Surrogate-model predictions

scandium monosulfide (100) (Fm-3m)/AlGaN2(010) (Pmc21) [wurtzite (10-10)] interface; ML-estimated r²SCAN+rVV10 (remark: this method failed a lab check: work of separation); work of separation: 1.43 J/m²
Nb(110) on AlPO4(10−12) (berlinite structure); ML-estimated r²SCAN+rVV10 (remark: this method failed a lab check: a work of adhesion's change between two substrates); work of separation: 1.97 J/m²
Ru5Si3(010) (Pbam)/bismuth oxyfluoride (001) (P4/nmm) interface; ML-estimated r²SCAN+rVV10 (remark: this method failed a lab check: work of separation); work of separation: 0.91 J/m²
OsAl2(001) (I4/mmm)/hafnium disulfide (0001) (P-3m1) interface; ML-estimated r²SCAN+rVV10; work of separation: 1.19 J/m²
ditungsten boride (101) (I4/mcm)/Ru2Si(100) (Pnma) interface; ML-estimated r²SCAN+rVV10; work of separation: 6.12 J/m²
Fm-3m Pb(111) on P63/mmc Ti2AlN(10-10); ML-estimated r²SCAN+rVV10; work of separation: 1.4 J/m²
chrome carbide (101) (Pnma)/gallium selenide (0001) (P-6m2) interface; ML-estimated r²SCAN+rVV10 (remark: this method failed a lab check: work of separation); work of separation: 0.83 J/m²
Ce(001) on NbC(001) (rock salt structure); ML-estimated r²SCAN+rVV10 (remark: this method has passed no lab check, and failed one on pairs that react); work of separation: 2.37 J/m²